A fitted model's guesses for possibly hypothetical materials

When the In0.25Ga0.75As0.1875Sb0.8125/HgCdS (18.75% Hg) heterojunction on a (001) GaSb substrate is calculated with ML-HSE06 with spin–orbit coupling (remark: this method failed a lab check), the valence band discontinuity ΔE_v (positive if higher in In0.25Ga0.75As0.1875Sb0.8125) is 1.5 eV. When the magnesium–silver anti-site defect pair in Ag7MgO28P8 (space group C2, #5) (charge: 0) is calculated with ML-DFT-r2SCAN, the energy cost of swapping two nearby atoms is 0.3 eV. We ran ML-PBE0 on Ba2MnWO6 (space group R3) and found that its estimated E_gap is 4.1 eV. We ran ML-DFT-r2SCAN on the Zr5Pb3–O-terminated diamond(100) interface and found that its specific interface energy γ_i is -5.2 J/m2.